Machine-learning estimates, not calculations

Within ML-estimated HSE06, C on B's site next to interstitial Co in bulk hexagonal BN (remark: shallow levels aren't counted) is found to have an energy of the 0/-1 transition above the valence band top of 5.16 eV.
B migration by the interstitial mechanism in C [Fd-3m] (diamond-cubic, charge 0) was studied in ML-estimated HSE06, where its migration barrier equals 1.51 eV.
O interstitial with charge -2 in AlAs (zinc-blende) was studied in surrogate HSE06, where its migration barrier equals 2.09 eV.
Within ML-estimated HSE06, the first-neighbour pair formed by one F atom in place of a host P atom and F at a site normally held by P in zinc-blende InP is found to have a binding energy with the Fermi level at mid-gap of 0.55 eV.
As substituting for O paired with the In-on-Si substitution at nearest-neighbour distance in hafnon, HfSiO4 was studied in ML-HSE06 (remark: shallow levels aren't counted), where its location of ε(+4/+2) above the valence band edge equals 1.62 eV.
A single C atom replacing Te as a nearest neighbour of interstitial Ni in zinc-blende ZnTe was studied in ML-predicted HSE06, where its neutral binding energy equals 1.97 eV.
Within ML-HSE, Ba on Hf's site next to interstitial vanadium (V, which isn't a vacancy) in monoclinic HfO2 [P21/c] is found to have a binding energy E_b for (Ba_Hf-vanadiumᵢ)⁻² from Ba_Hf⁻² + vanadiumᵢ⁰ (energy cost of separating the pair) of 0.44 eV.
The nearest-neighbour pair of one I atom in place of a host O atom and a single F interstitial in quartz-type GeO2 was studied in estimated HSE06, where its binding energy (positive if they attract) (I_O(+2) + F_i(+1) → I_O–F_i(+3)) equals 1.05 eV.
The nearest-neighbour pair of N occupying one O site and B on the Zr sublattice in monoclinic ZrO2 was studied in ML-estimated HSE06 (remark: shallow levels aren't counted), where its +6/+4 level, VBM-referenced equals 0.71 eV.
A nearest-neighbor pair of an Y_Si substitution and F in place of one N atom in orthorhombic Si2N2O was studied in ML-HSE06, where its neutral binding energy equals 3.57 eV.
The first-neighbour pair formed by As substituting for Hf and the O interstitial in HfZrO4 [Pc] (an ordered alloy) was studied in surrogate HSE06 (remark: shallow levels aren't counted), where its +2/+1 level relative to the VBM equals 0.76 eV.
As on O's site next to Ta on La's site in hexagonal La2O3 was studied in ML-HSE06, where its binding energy (positive if they attract) (As_O(-1) + Ta_La(0) → As_O–Ta_La(-1)) equals 1.17 eV.
Interstitially diffusing F, q = +1 in WS2 (bulk 2H) was studied in surrogate r2SCAN, where its migration barrier equals 1.27 eV.
Within ML-predicted r2SCAN, Cr_int^+3 in Si (diamond-cubic) is found to have a rate-limiting migration barrier of 1.24 eV.
The interstitial Ta atom with charge +5 in bixbyite Sc2O3 was studied in ML-predicted r2SCAN, where its migration barrier equals 2.54 eV.
Within ML-estimated HSE06, a nearest-neighbor pair of a vacant oxygen site and phosphorus in place of one oxygen atom in monoclinic Ga2O3 is found to have a defect-pair binding energy for P_O(+1) + v_O(+2) → P_O–v_O(+3) of 0.03 eV.
Within surrogate r2SCAN, C migration by the vacancy mechanism in In2O3 [Ia-3] (bixbyite, on O's site, paired with a vacancy of O, charge +2) is found to have a migration barrier of 1.85 eV.
Be substituting for Al and the V_Al defect on neighbouring sites in α-Al2O3 was studied in surrogate HSE06 (remark: shallow levels aren't counted), where its position of the -1/-2 level above the VBM equals 1.85 eV.
Within ML-HSE06, the P_Ga-Ga_i pair in wurtzite GaN (remark: shallow levels aren't counted) is found to have a transition level for +1/0 relative to the VBM of 3.11 eV.
Within ML-r2SCAN, interstitial N diffusion in ZrSiO4 [I41/amd] (zircon-type, charge +1) is found to have a migration energy of 1.85 eV.
Within ML-estimated HSE06, a nearest-neighbor pair of a calcium vacancy and lithium substituting for calcium in alpha-CaF2 (remark: shallow levels aren't counted) is found to have a transition level above valence band (-1/-2) of 2.32 eV.
K on Ga's site next to La on In's site in CuAu-type InGaAs2 (an ordered alloy) was studied in ML-estimated HSE06, where its binding energy (positive if they attract) (K_Ga(-2) + La_In(0) → K_Ga–La_In(-2)) equals -0.12 eV.
C-site Co with an adjacent C vacancy in the +1 charge state in SiC [P63mc] (4H) was studied in ML-estimated r2SCAN, where its migration barrier equals 4.93 eV.
Ta(Al) diffusing via V(Al) with charge -2 in AlN (wurtzite) was studied in ML-r2SCAN, where its rate-limiting migration barrier equals 2.82 eV.